Output of a DFT surrogate for possibly hypothetical materials:

When vacancy-mediated O self-diffusion in Ba3Sr3Ge2O2 (P21/m, monoclinic) (path: the easiest) is calculated with ML-r2SCAN+rVV10 on a learned potential's paths, the migration energy is 2.2 eV.
When Sc10CuAg2SnS8 (Amm2, orthorhombic) is calculated with ML-DFT (r2SCAN), the plasma frequency ωp is 2.8 eV.
When K2Pd2Ge (I4/mmm, tetragonal) is calculated with ML-DFT (r2SCAN), the incompressibility is 23 GPa.
We ran ML-r2SCAN with HSE06 band edges on HfAl3 on Si(001), with segregated Se (remark: this method failed a lab check) and found that its Schottky barrier Φn is 0.3 eV.